According to ML-r2SCAN with HSE06 band edges, a Bi atom occupying an In lattice site (BiIn) in cubic Ge2In6O9Pt in Fm-3m (remark: further charges may be stable) has a trap level E_t − E_v (+1/0) of 1.74 eV.